Crystal	Method	Interfacial energy [J/m2]
Y3Ge5 on diamond(001)	ML-r2SCAN meta-GGA	3.8